Estimated by a model fitted to DFT

Calculations on Im-3m Mo(100) on C2/c LuNbO4(110) with estimated r2SCAN+rVV10 (remark: this method failed a lab check: work of separation) yield an interface separation energy of 1.61 J/m^2.

With estimated r2SCAN+rVV10, we obtain for Y(0001)/Ta-terminated TaN(10−12) (tungsten carbide structure) (remark: this method has passed no lab check, and failed one on pairs that react) a work of interfacial separation per unit area of 2.81 J/m^2.

With estimated r2SCAN+rVV10, we obtain for Pbam Ru5Si3(010) on Fm-3m SrF2(111) (remark: this method failed a lab check: work of separation) an interface separation energy of 0.58 J/m^2.

With estimated r2SCAN+rVV10, we obtain for K2PdCl4(001) (P4/mmm) deposited on OsSb2(101) (Pnnm) an interface separation energy of 0.34 J/m^2.

With estimated r2SCAN+rVV10, we obtain for Fdd2 Au2O3(110) on P4mm BaTiO3(110) an interface separation energy of 2.16 J/m^2.

With estimated r2SCAN+rVV10, we obtain for TaRu(111) (P4/mmm) deposited on FeNi(001) (P4/mmm) an interface separation energy of 4.23 J/m^2.

With estimated r2SCAN+rVV10, we obtain for BaMoO4(001) (I4_1/a) deposited on Ba2OTe(001) (P4/nmm) an interface separation energy of 0.39 J/m^2.

With estimated r2SCAN+rVV10, we obtain for ThGe(100) (Fm-3m) deposited on W(100) (Im-3m) an interface separation energy of 3.53 J/m^2.

With estimated r2SCAN+rVV10, we obtain for TaB2(10-12) (P6/mmm) deposited on C(0001) (P6_3/mmc) an interface separation energy of 1.01 J/m^2.

Calculations on Sc(0001) on ZrO2(110) (polar orthorhombic hafnia structure) with estimated r2SCAN+rVV10 (remark: this method failed a lab check: a work of adhesion's change between two substrates) yield a work of interfacial separation per unit area of 2.38 J/m^2.

With estimated r2SCAN+rVV10, we obtain for La2O2Te(101) (I4/mmm) deposited on BeSe(110) (F-43m) an interface separation energy of 0.42 J/m^2.

With estimated r2SCAN+rVV10, we obtain for Cu3Ge(001) (Pmmn) deposited on Os(10-10) (P6_3/mmc) an interface separation energy of 4.69 J/m^2.

With estimated r2SCAN+rVV10, we obtain for PtSn2(110) (Fm-3m) deposited on RhSi(110) (P2_13) an interface separation energy of 2.13 J/m^2.

With estimated r2SCAN+rVV10, we obtain for Pm-3m NdB6(111) on P63/mmc NbSe2(0001) an interface separation energy of 0.85 J/m^2.

Calculations on Ca(001)/B-terminated Ta2B(001) (CuAl2 structure) with estimated r2SCAN+rVV10 (remark: this method has passed no lab check, and failed one on pairs that react) yield a work of interfacial separation per unit area of 2.33 J/m^2.

With estimated r2SCAN+rVV10, we obtain for ZrTe(11-20) (P-6m2) deposited on Sb(01-15) (R-3m) an interface separation energy of 1.13 J/m^2.

Calculations on P63/mmc Co(10-11) on Cmmm Nb5B6(010) with estimated r2SCAN+rVV10 yield an interface separation energy of 4.59 J/m^2.

With estimated r2SCAN+rVV10, we obtain for NbP(101) (I4_1md) deposited on FeRh(110) (Pm-3m) an interface separation energy of 3.55 J/m^2.

With estimated r2SCAN+rVV10, we obtain for MgCu2(110) (Fd-3m) deposited on Ta2N(10-10) (P-31m) an interface separation energy of 3.34 J/m^2.

With estimated r2SCAN+rVV10, we obtain for Mo5Ge3(100) (I4/mcm) deposited on V3Ge(100) (Pm-3n) an interface separation energy of 3.61 J/m^2.

With estimated r2SCAN+rVV10, we obtain for Nb(110) (Im-3m) deposited on WSi2(001) (I4/mmm) an interface separation energy of 4.46 J/m^2.

Calculations on Al(001)/Y-terminated YB2(0001) (aluminium diboride structure) with estimated r2SCAN+rVV10 (remark: this method has passed no lab check, and failed one on pairs that react) yield a work of interfacial separation per unit area of 2.67 J/m^2.

With estimated r2SCAN+rVV10, we obtain for R-3m Pt3Te4(0001) on Fm-3m MgO(100) (remark: this method failed a lab check: work of separation) an interface separation energy of 0.4 J/m^2.

Calculations on I4/mmm TiAl3(001) on P4/nmm Ta2Se(001) with estimated r2SCAN+rVV10 yield an interface separation energy of 1.16 J/m^2.